Estimated by a model fitted to DFT

compound & case & method & remark & -1/-3 thermodynamic level below the CBM [eV] \\
\hline
polar orthorhombic HfO2 & Al_Hf-Sn_Hf pair & ML-HSE06 & shallow levels aren't counted & 1.4 \\